Predictions of a model fitted to DFT for known or invented materials.

formula & symmetry & functional & B [GPa] \\
\hline
MgBe4O5 & R3m & ML-r²SCAN & 200 \\
Rh3 Sn15 Ta2 Zr1 & P$\bar{4}$2m, No. 111 & ML-r²SCAN & 92 \\
La4 O5 S1 & C2/m, No. 12 & ML-r²SCAN+rVV10 & 94 \\
Fe2 Mo2 V5 Zn1 & R3, No. 146 & ML-r²SCAN & 161 \\
As1 Mg1 P1 Sr2 & Cmc2$_1$, No. 36 & ML-r²SCAN+rVV10 & 45 \\
Mg1 Rh2 Zr2 & P4/mbm, No. 127 & ML-r²SCAN & 137 \\
ordered LaTiAl$_{0.5}$Ga$_{0.5}$N & Fmmm, No. 69 & ML-r²SCAN & 102 \\
KGaS2 & R-3c & ML-r²SCAN+rVV10 & 28 \\